Estimated by a model fitted to DFT

| crystal | functional | remark | W$_{sep}$ [J/m2] |
|---|---|---|---|
| ZnCl$_{2}$(010) on a KGa$_{3}$(112) substrate | estimated r²SCAN+rVV10 | - | 0.77 |
| NdGa$_{2}$(10$\bar{1}$1) on an OsSb$_{2}$(010) substrate | estimated r²SCAN+rVV10 | this method failed a lab check: work of separation | 1.76 |
| Nb3B4(001) [Immm]/Ag2BaSnSe4(010) [I222] junction | estimated r²SCAN+rVV10 | this method failed a lab check: work of separation | 2.23 |
| Amm2 KNbO3(010) on Fm-3m Na2O(110) | estimated r²SCAN+rVV10 | - | 1.63 |